HfV₄In (P3̄m1) | ML-r²SCAN | percentage of solar radiation absorbed by an opaque slab 43.1 %
La₃Pt₄Ge₂ (I422) | ML-r²SCAN | percentage of solar radiation absorbed by an opaque slab 46.2 %
Sc₂Zn₂GeRh₂Se (P2₁/m) | ML-r²SCAN | percentage of solar radiation absorbed by an opaque slab 48.9 %
Ca₃Mg₂Cu₁₁P₉Ru₆ (Amm2) | ML-r²SCAN | percentage of solar radiation absorbed by an opaque slab 47.7 %
Co₁₆OsGa₁₅ (Fm3̄m) | ML-r²SCAN | percentage of solar radiation absorbed by an opaque slab 45.3 %
Ba2Sr8Ca (C2/m) | ML-r²SCAN | percentage of solar radiation absorbed by an opaque slab 33.3 %
Ti₃RhIr₂ (P4̄c2) | ML-r²SCAN | percentage of solar radiation absorbed by an opaque slab 42.2 %
MgTiPtZn (F4̄3m) | ML-r²SCAN | percentage of solar radiation absorbed by an opaque slab 43.3 %
ScZnRh2Ga2 (P-3m1) | ML-r²SCAN | percentage of solar radiation absorbed by an opaque slab 40.3 %
Ce₆NiP₂ (P6̄2m) | ML-r²SCAN | percentage of solar radiation absorbed by an opaque slab 41.3 %
Ca3Mn2Zn30Cr (I-4m2) | ML-r²SCAN | percentage of solar radiation absorbed by an opaque slab 29.5 %
HfTa7Si2Ir10 (C2/m) | ML-r²SCAN | percentage of solar radiation absorbed by an opaque slab 44.1 %